Neural-network predictions for materials that may not exist.

## CeCr4C4 in I4/m
ML-r2SCAN meta-GGA results
ω<sub>p</sub>: 1.8 eV